Estimates for ideal, clean interfaces

## P6₃/mmc Ti (101̄0) deposited on I4/mcm Mo₂B (101)
ML-predicted r2SCAN+rVV10 results
work of separation: 5.24 J m-2

## Pnma NiGe (001) deposited on R3̄m CuRhO₂ (112̄0)
ML-predicted r2SCAN+rVV10 results
remark: this method failed a lab check: work of separation
work of separation: 2.22 J m-2

## I4̄2d CaGeN₂ (110) deposited on F4̄3m ZnS (110)
ML-predicted r2SCAN+rVV10 results
work of separation: 0.99 J m-2

## I4/mmm In(101) on Pm-3m SrTl(100)
ML-predicted r2SCAN+rVV10 results
work of separation: 1.38 J m-2

## Pm3̄m YZn (100) deposited on Pm3̄m NiAl (110)
ML-predicted r2SCAN+rVV10 results
work of separation: 2.78 J m-2

## Pm3̄m ZrRu (100) deposited on I4₁md NbP (103)
ML-predicted r2SCAN+rVV10 results
work of separation: 4.1 J m-2

## Cmcm CsCuO(100) on Pnma BaBr2(100)
ML-predicted r2SCAN+rVV10 results
work of separation: 0.42 J m-2

## Fdd2 Ba₃P₄ (010) deposited on Fm3̄m NaCl (100)
ML-predicted r2SCAN+rVV10 results
work of separation: 0.29 J m-2